compound & space group & method & predicted VBM–CBM gap [eV] \\
\hline
Ga$_{4}$O$_{7}$ & #1 & ML-GW (G0W0@r2SCAN+U) & 4.80 \\
MoMgK$_{4}$N$_{4}$ & #23 & ML-hybrid DFT (HSE06) & 2.95 \\
MoAlSc$_{3}$SeS$_{6}$ & #1 & ML-HSE06+D3 & 1.50 \\
Ra$_{7}$Ca$_{2}$Si$_{12}$O$_{15}$C$_{6}$N$_{20}$ & #1 & ML-PBE0 & 5.78 \\
CrCuSrTe$_{3}$ & #11 & ML-HSE06 with spin-orbit coupling & 0.31 \\
EuBO3 & P21/c & ML-DD-r2SCANH with spin-orbit coupling & 4.08 \\
PbCdSrO$_{4}$ & #26 & ML-hybrid DFT (HSE06) & 1.83 \\
ZnMnTe2 & P4132 & ML-hybrid DFT (HSE06) & 2.53 \\
HgCs$_{2}$SiTe$_{4}$ & #121 & ML-DD-RSH-CAM with spin-orbit coupling & 1.89 \\
Be$_{2}$Mg$_{2}$TeSe$_{3}$ & #7 & ML-hybrid DFT (HSE06) & 3.66 \\
SrCr$_{3}$Fe$_{4}$O$_{12}$ & #155 & ML-hybrid DFT (HSE06) & 1.27 \\
Mo8H8Cl2CuNO2 & P-1 & ML-hybrid DFT (HSE06) & 1.96 \\
Zr$_{6}$SbSe$_{4}$ & #63 & ML-hybrid DFT (HSE06) & 0.00 \\
In$_{2}$Sc$_{3}$Ca$_{2}$RbTe$_{8}$ & #12 & ML-hybrid DFT (HSE06) & 0.72 \\
GaHg$_{2}$ZnS$_{4}$ & #121 & ML-HSE06+D3 & 0.00 \\
Hf$_{3}$MgN$_{4}$ & #204 & ML-hybrid DFT (HSE06) & 0.00 \\
In$_{3}$Sc$_{3}$Cs$_{4}$Te$_{11}$ & #12 & ML-hybrid DFT (HSE06) & 1.67 \\
Mg$_{3}$Ca$_{6}$Si$_{4}$Ge$_{2}$O$_{21}$ & #14 & ML-DD-r2SCANH with spin-orbit coupling & 8.09 \\
FeS$_{2}$ & #205 & ML-hybrid DFT (HSE06) & 2.08 \\
Sc$_{9}$H$_{24}$Rh$_{3}$C$_{12}$O$_{22}$ & #4 & ML-hybrid DFT (HSE06) & 2.91 \\
Ta$_{3}$IrLa$_{2}$O$_{12}$ & #2 & ML-hybrid DFT (HSE06) & 2.94 \\
Sr$_{3}$V$_{2}$Ag$_{2}$GePt & #109 & ML-hybrid DFT (HSE06) & 0.00 \\
C6H9NO5S & P21 & ML-hybrid DFT (HSE06) & 5.51 \\
AgYCaSe$_{3}$ & #63 & ML-hybrid DFT (HSE06) & 2.16 \\